At the ML-HSE06+SOC level, Ga0.1875In0.8125As/In0.8125Al0.0625Ga0.125Sb, (001) orientation, at the in-plane lattice constant of AlAs0.3125Sb0.6875 (remark: this method failed a lab check) shows a conduction-band edge of In0.8125Al0.0625Ga0.125Sb above that of In0.8125Ga0.1875As of 0.76 eV.